Output of a DFT surrogate for possibly hypothetical materials (not first-principles results).

With ML-HSE06, we obtain for FrRb<sub>3</sub>Zn<sub>2</sub>H<sub>12</sub> (P2<sub>1</sub>/c) a reflectivity below the band gap of 0.0610.

Calculations on MnBi2S4 (Pnma) with ML-r2SCAN and HSE06 yield a reflectivity below the band gap of 0.258.

With ML-HSE06, we obtain for KNiBr<sub>3</sub> (Pnma) a reflectivity below the band gap of 0.091.

With ML-r2SCAN, we obtain for Ag<sub>4</sub>La<sub>2</sub>O<sub>5</sub> (Pnna) a reflectivity below the band gap of 0.175.

Calculations on TlY2CuS4 (Cmcm) with ML-r2SCAN yield a reflectivity below the band gap of 0.205.

Calculations on Mn2VAsO6 (P21) with ML-r2SCAN+U and HSE06 yield a reflectivity below the band gap of 0.134.

Calculations on Ca5Ta4O15 (R-3) with ML-HSE06 yield a reflectivity below the band gap of 0.110.

With ML-HSE06, we obtain for UO<sub>3</sub> (Pbcm) a reflectivity below the band gap of 0.133.

Calculations on Sr<sub>4</sub>Sc<sub>2</sub>Sn<sub>5</sub>Te<sub>6</sub>S<sub>8</sub> (C2) with ML-r2SCAN and r2SCAN+rVV10 yield a reflectivity below the band gap of 0.236.

With ML-r2SCAN and r2SCAN+rVV10, we obtain for emplectite (BiCuS<sub>2</sub>) a reflectivity below the band gap of 0.320.

Calculations on RbNa<sub>2</sub>CuS<sub>4</sub> (Cmcm) with ML-HSE06 yield a reflectivity below the band gap of 0.126.

With ML-HSE06, we obtain for CaZn<sub>2</sub>Sb<sub>2</sub> (P2<sub>1</sub>/m) a reflectivity below the band gap of 0.329.

With ML-HSE06, we obtain for Sr<sub>3</sub>MnSb<sub>2</sub>O<sub>9</sub> (F23) a reflectivity below the band gap of 0.097.

Calculations on BiMg<sub>2</sub>GaO<sub>6</sub> (R3) with ML-r2SCAN yield a reflectivity below the band gap of 0.131.

Calculations on Ca3Ho4O9 (R32) with ML-r2SCAN yield a reflectivity below the band gap of 0.099.

With ML-r2SCAN, we obtain for Ca4Hf2O9 (P21/c) a reflectivity below the band gap of 0.103.

Calculations on Zr4Ti6Se5N10 (Pn-3) with ML-HSE06 yield a reflectivity below the band gap of 0.294.

With ML-r2SCAN and HSE06, we obtain for Fr<sub>6</sub>Th<sub>4</sub>Ag<sub>3</sub>S<sub>6</sub>F<sub>16</sub> (Cmce) a reflectivity below the band gap of 0.089.

Calculations on Fr2AgSbCl6 (Fm-3m) with ML-HSE06 yield a reflectivity below the band gap of 0.112.

Calculations on Ba<sub>4</sub>Cr<sub>7</sub>FeRe<sub>4</sub>O<sub>24</sub> (P6<sub>3</sub>22) with ML-HSE06 yield a reflectivity below the band gap of 0.142.

With ML-HSE06, we obtain for Ga<sub>2</sub>TeS<sub>4</sub> (I4/m) a reflectivity below the band gap of 0.205.

With ML-HSE06, we obtain for CaBe2N2 (I4/mcm) a reflectivity below the band gap of 0.125.

With ML-r2SCAN, we obtain for K3SiF7 (Cm) a reflectivity below the band gap of 0.0264.

With ML-HSE06, we obtain for Cs<sub>3</sub>Bi<sub>2</sub>V<sub>3</sub>O<sub>12</sub> (R-3c) a reflectivity below the band gap of 0.096.